Surrogate-model predictions

When a pair made of a Cu-for-Hf substitution and a Zr-for-Hf substitution in o-HfO2 (Pca21) is calculated with ML-predicted HSE, the E_bind (Fermi level at the conduction band minimum, energy released on pairing) is -0.25 eV.
We ran estimated HSE on interstitial Mn next to interstitial Na in diamond cubic Si (Fd-3m) and found that its E_bind ((Mn(i)-Na(i))^{••} from Mn(i)^{•} + Na(i)^{•}, energy released on pairing) is -0.05 eV.